Predictions of a model fitted to DFT for real and hypothetical materials

Q: What does ML-r²SCAN+D3 give for glassy Ga₄Ge₃₃Sb₈Se₅₅ (at.%) (remark: a learned potential made the glass)?
A: The estimated electronic gap not counting tail states is 1.55 eV.

Task: estimate the ML-r2SCAN result for Ru₃Os deposited on a-SiO₂ (remark: a learned potential made the glass).
Answer: unrelaxed work of adhesion 0.87 J/m2

Q: What does ML-r2SCAN give for Li6 Mn2 N2 O1 S1(101) surface (P4mm)?
A: The γ_surf is 0.70 J/m2.

Q: What does ML-r2SCAN give for K3 Lu1 O8 P2 (P2₁/m)?
A: The shear modulus of elasticity is 33.2 GPa.

Q: What does ML-HSE06 give for Cl on O's site in CaBiFeO5 (P21/c) (remark: further charges may be stable)?
A: The charge-state transition level (0/+1) referenced to the VBM is 1.96 eV.

Q: What does ML-HSE06+SOC give for the junction between AlSb₀.₃₇₅As₀.₆₂₅ and GaAs (substrate: Zn₀.₇₅Cd₀.₂₅Se(001)) (remark: this method failed a lab check)?
A: The band offset CBM(second layer) − CBM(first layer) is -0.32 eV.

Q: What does ML-r2SCAN give for Al1 F6 Li1 Na2 (C2/c)?
A: The hole eff. mass is 11.7 mₑ.

Task: estimate the ML-HSE06 result for Ba1 Ge2 O5 (Pnma).
Answer: ε∞ 2.99

Task: estimate the ML model of a dielectric-dependent hybrid+SOC result for the junction between Ba₀.₅Pb₀.₅Hf₀.₇₅Sn₀.₂₅O₃ and Ca₀.₅Sr₀.₅ZrO₃ (substrate: KTaO₃(001)) (remark: this method failed a lab check).
Answer: band offset CBM(second layer) − CBM(first layer) 1.16 eV

Task: estimate the ML-r²SCAN+rVV10 with HSE06 band edges result for the Cmce Ta₃I₇(110)/P3̄m1 MgAl₂C₂(101̄1) interface.
Answer: band offset VBM(film) − VBM(substrate) -0.69 eV

Q: What does ML-HSE06 give for glassy Ge₉Si₄As₄₁S₄₆ (at.%) (remark: a learned potential made the glass)?
A: The estimated electronic gap not counting tail states is 2.40 eV.

Task: estimate the ML-r2SCAN result for Au1 Cu8 Zn4 (Pmm2).
Answer: formation energy per atom -0.06 eV per atom

Q: What does ML-HSE06+SOC give for GaAs0.6875Sb0.3125/Al0.75Ga0.25Sb on GaSb(001) (remark: this method failed a lab check)?
A: The band offset VBM(first layer) − VBM(second layer) is 0.21 eV.

Q: What does ML-PBEsol give for Ba2Ti3Te18Rh10 (R-3m)?
A: The compression modulus is 68 GPa.

Q: What does ML-HSE06 with spin-orbit coupling where it matters, over all directions give for KBaCl3 (Cmcm)?
A: The electron band mass is 0.62 mₑ.

Q: What does ML-r²SCAN+rVV10 give for glassy (SiO₂)₀.₈₀₇(La₂O₃)₀.₁₀₅(ZrO₂)₀.₀₈₈ (remark: a learned potential made the glass)?
A: The ΔE_form is -3.18 eV per atom.